# Surrogate-model predictions for materials that may not exist (not calculations)

formula	method	remark	valence-band edge of the first layer above that of the second layer [eV]
Al₀.₅₆₂₅Ga₀.₄₃₇₅P/InP heterojunction, (001) orientation, at the in-plane lattice constant of GaAs	ML-HSE06 + SOC	this method failed a lab check	-0.32
GaP0.1875Sb0.8125/InAs on InP(001)	ML-HSE06 + SOC	this method failed a lab check	0.47
In₀.₂₅Ga₀.₇₅N/HgO heterojunction, (0001) orientation, at the in-plane lattice constant of GaN	ML-HSE06 + SOC	this method failed a lab check	-0.24
ZnSe₀.₅Te₀.₅/Hg₀.₀₆₂₅Zn₀.₁₂₅Cd₀.₈₁₂₅Se heterojunction, (001) orientation, at the in-plane lattice constant of In₀.₁₂₅Al₀.₈₇₅As	ML-HSE06 + SOC	this method failed a lab check	0.46
In₀.₅Al₀.₄₃₇₅Ga₀.₀₆₂₅P/InAs heterojunction, (001) orientation, at the in-plane lattice constant of GaAs₀.₉₃₇₅P₀.₀₆₂₅	ML-HSE06 + SOC	this method failed a lab check	-1.05
In₀.₅Ga₀.₅As/Al₀.₆₂₅Ga₀.₃₇₅As₀.₆₂₅Sb₀.₃₇₅ heterojunction, (001) orientation, at the in-plane lattice constant of Al₀.₇₅Ga₀.₂₅As	ML-HSE06 + SOC	this method failed a lab check	-0.10
Zn0.8125Mg0.1875Te/Al0.375Ga0.625Sb on GaSb(001)	ML-HSE06 + SOC	this method failed a lab check	-0.74
Al₀.₆₂₅Ga₀.₃₇₅P/In₀.₄₃₇₅Ga₀.₅₆₂₅P heterojunction, (001) orientation, at the in-plane lattice constant of GaAs	ML-HSE06 + SOC	this method failed a lab check	-0.19
In₀.₆₂₅Al₀.₃₇₅P/In₀.₂₅Ga₀.₇₅As₀.₉₃₇₅P₀.₀₆₂₅ heterojunction, (001) orientation, at the in-plane lattice constant of GaAs₀.₈₁₂₅Sb₀.₁₈₇₅	ML-HSE06 + SOC	this method failed a lab check	-0.64
In₀.₁₂₅Ga₀.₈₇₅As₀.₅P₀.₅/AlAs heterojunction, (001) orientation, at the in-plane lattice constant of GaAs₀.₂₅P₀.₇₅	ML-HSE06 + SOC	this method failed a lab check	0.34
AlAs₀.₆₈₇₅Sb₀.₃₁₂₅/In₀.₃₁₂₅Ga₀.₆₈₇₅As heterojunction, (110) orientation, at the in-plane lattice constant of InP	ML-HSE06 + SOC	this method failed a lab check	-0.18
In0.9375Al0.0625As0.875Sb0.125/AlAs0.75Sb0.25 on AlAs0.5625Sb0.4375(001)	ML-HSE06 + SOC	this method failed a lab check	0.44
In₀.₄₃₇₅Ga₀.₅₆₂₅P/In₀.₅Al₀.₁₂₅Ga₀.₃₇₅P heterojunction, (001) orientation, at the in-plane lattice constant of In₀.₄₃₇₅Ga₀.₅₆₂₅P	ML-HSE06 + SOC	this method failed a lab check	0.06
GaAs₀.₇₅Sb₀.₂₅/AlAs₀.₄₃₇₅Sb₀.₅₆₂₅ heterojunction, (001) orientation, at the in-plane lattice constant of InAs	ML-HSE06 + SOC	this method failed a lab check	0.44
GaAs₀.₃₁₂₅Sb₀.₆₈₇₅/In₀.₃₇₅Ga₀.₆₂₅As heterojunction, (001) orientation, at the in-plane lattice constant of In₀.₆₂₅Al₀.₃₇₅As	ML-HSE06 + SOC	this method failed a lab check	0.43
Ge/AlAs₀.₆₈₇₅P₀.₀₆₂₅Sb₀.₂₅ heterojunction, (001) orientation, at the in-plane lattice constant of Si	ML-HSE06 + SOC	this method failed a lab check	0.77